La3TeS2(001) surface [Immm] | ML-r²SCAN+rVV10 | work function 2.47 eV
interface of NaSbO3 with CaSnO3 (substrate: Ba0.5Sr0.5TiO3(001)) | an ML model of a dielectric-dependent hybrid+SOC (remark: this method failed a lab check) | valence band discontinuity ΔEv (positive if higher in the first layer) 0.04 eV
Sc5Si3 on 4H-SiC(000-1) | ML-DFT-r2SCAN | interfacial energy 1.56 J/m²
cesium neodymium mercury selenide CsNdHgSe3 [Cmcm] | ML-r²SCAN+rVV10 | CBM effective mass 0.277 m0
strontium silver fluoride Sr2AgF7 [P21/c], point defect Ag_F, in the growth that favours it most | ML-r²SCAN with HSE06 band edges (remark: further charges may be stable) | formation energy for EF in the middle of the band gap 1.51 eV
interface of InP0.5625As0.4375 with In0.5Al0.5P0.5Sb0.5 (substrate: AlAs(001)) | ML-HSE06+SOC (remark: this method failed a lab check) | valence band discontinuity ΔEv (positive if higher in the first layer) -0.36 eV
amorphous Te52Ti48 oxide | ML-r²SCAN+rVV10 (remark: a learned potential made the glass) | modulus of elasticity 64 GPa
RbInAsTe [Cmcm], (001) surface, from the bulk band edges | ML-r²SCAN+rVV10 | VBM depth below vacuum 4.00 eV
La3CuSnSe7 [P63], Co on Sn's site | ML-DFT-HSE06 (remark: further charges may be stable) | (0/-1) level relative to the valence band maximum 0.07 eV
barium niobium oxide BaNb2O6 [Fddd], (001) surface, from the bulk band edges | ML-DFT-HSE06 | VBM depth below vacuum 7.06 eV
lanthanum platinum germanide La4Pt5Ge2 [P2/m] | ML-DFT-HSE06 | predicted energy gap 0.00 eV
BaTi2O4(SeO3)2·H2O [P21/c] | ML-DFT-r2SCAN | predicted energy gap 3.38 eV
Mg-Al-Zn compound MgAl5Zn [C2/c] | ML-DFT-r2SCAN | ωp 7.71 eV
amorphous Mo67Hf33 oxide | ML-r²SCAN with HSE06's shift (remark: a learned potential made the glass; this method failed a lab check) | predicted Eg (Tauc) 4.04 eV
TiAlGaO5 [Cmc21] | ML-DFT-HSE06 | predicted energy gap 4.67 eV
amorphous Co–Ta–Ge alloy (67 at.% Co, 29 at.% Ta and 4 at.% Ge) | ML-DFT-r2SCAN (remark: a learned potential made the glass) | gravimetric density 12.27 g/cc
interface of Ga0.8125In0.1875P with Ga0.875In0.125P (substrate: InP(001)) | ML-HSE06+SOC (remark: this method failed a lab check) | valence band discontinuity ΔEv (positive if higher in the first layer) -0.03 eV
Sc2SbPd [P4/mmm] | ML-DFT-r2SCAN | bulk modulus 94 GPa
Nb3Ta on an a-SiO2 substrate | ML-DFT-r2SCAN (remark: a learned potential made the glass; this method failed a lab check) | effective work function 3.94 eV
Li8N2Te [I41md], point defect Sb_Te | ML-DFT-HSE06 (remark: further charges may be stable) | (+1/0) level relative to the valence band maximum 0.33 eV
half-Heusler OsHfTe | ML-DFT-r2SCAN | bulk resistivity at room temperature 36.8 μΩ·cm
a-TaCaOx (Ta:Ca = 88:12) | ML-DFT-r2SCAN (remark: a learned potential made the glass) | static relative permittivity εr 18.4
film of tetragonal Mo5Si3(110) on orthorhombic K2S3(010) | ML-r²SCAN+rVV10 with HSE06 band edges (remark: this method failed a lab check) | n-SBH 0.73 eV
ML PtTe2/Ti2CCl2 interface | ML-r²SCAN+rVV10 with HSE06 band edges (remark: this method failed a lab check) | n-SBH 0.76 eV
strontium manganese oxide Sr2MnO4 [I41/acd], vacancy-mediated strontium self-diffusion, ion charge: 2, path: the easiest | ML-HSE06 on a learned potential's paths | diffusion energy barrier 2.05 eV
strontium actinium gallium oxide Sr2AcGaO5 [Ima2] | ML-r²SCAN+U and HSE06 | static dielectric constant 18.3
interface of BaSnO3 with SrSn0.5Zr0.5O3 (substrate: KTa0.75Sb0.25O3(001)) | an ML model of a dielectric-dependent hybrid+SOC (remark: this method failed a lab check) | conduction band discontinuity ΔEc (positive if higher in the second layer) 3.22 eV
vanadium nickel antimonide VNi15Sb4 [P4/mmm] | ML-DFT-r2SCAN | predicted energy gap 0.00 eV
a-Ge–Te–S (27 at.% Ge, 10 at.% Te and 63 at.% S) | ML-DFT-HSE06 (remark: a learned potential made the glass) | predicted band gap excluding tail states 2.67 eV
strontium aluminum oxide SrAl2O4 [P21/c], (10-1) surface | ML-DFT-r2SCAN | VBM depth below vacuum 5.65 eV
CdTeH6 [P-31c] | ML-DFT-r2SCAN | bulk modulus 10.3 GPa
a-Ga–Ge–Te–S (20 at.% Ga, 8 at.% Ge, 27 at.% Te and 45 at.% S) | ML-r²SCAN+D3 (remark: a learned potential made the glass) | form. energy -0.34 eV atom⁻¹